Li3Zr4Sc2In3 (space group C2/m) was studied in ML-r²SCAN, where its ε$_{2}$ at 633 nm equals 20.